Values estimated by a neural network for possibly hypothetical materials

* Al(111) on a LiTaO<sub>3</sub>(11−20) substrate: ML-r2SCAN+rVV10 (remark: this method failed a lab check) work of separation W<sub>sep</sub> 1.27 J m-2
* Pt(111) on a CoSi(110) substrate: ML-r2SCAN+rVV10 (remark: this method failed a lab check) work of separation W<sub>sep</sub> 3.94 J m-2
* Ag(001) on a VSi<sub>2</sub>(0001) substrate: ML-r2SCAN+rVV10 (remark: this method failed a lab check) work of separation W<sub>sep</sub> 2.10 J m-2
* Sn(100) on ZnAl2O4(001) (spinel structure): ML-r2SCAN+rVV10 (remark: this method failed a lab check) work of separation W<sub>sep</sub> 0.47 J m-2
* Ni(111) on a V<sub>2</sub>C(111) substrate: ML-r2SCAN+rVV10 (remark: this method failed a lab check) work of separation W<sub>sep</sub> 4.03 J m-2
* Hf(0001) on a rutile-structured TiO<sub>2</sub>(101) substrate: ML-r2SCAN+rVV10 (remark: this method failed a lab check) work of separation W<sub>sep</sub> 3.30 J m-2
* CuPd(110) on a NiGe(111) substrate: ML-r2SCAN+rVV10 (remark: this method failed a lab check) work of separation W<sub>sep</sub> 3.03 J m-2
* Fe(110) on ZrO2(001) (baddeleyite structure): ML-r2SCAN+rVV10 (remark: this method failed a lab check) work of separation W<sub>sep</sub> 1.93 J m-2
* Bi(0001) on a La<sub>2</sub>SiO<sub>5</sub>(−101) substrate: ML-r2SCAN+rVV10 (remark: this method failed a lab check) work of separation W<sub>sep</sub> 0.36 J m-2
* V(110) on a BP(110) substrate: ML-r2SCAN+rVV10 (remark: this method failed a lab check) work of separation W<sub>sep</sub> 4.01 J m-2
* Cd(0001) on a baddeleyite-structured HfO<sub>2</sub>(−111) substrate: ML-r2SCAN+rVV10 (remark: this method failed a lab check) work of separation W<sub>sep</sub> 0.56 J m-2
* NiAl(110) on a Sc<sub>2</sub>Si<sub>2</sub>O<sub>7</sub>(110) substrate: ML-r2SCAN+rVV10 (remark: this method failed a lab check) work of separation W<sub>sep</sub> 0.74 J m-2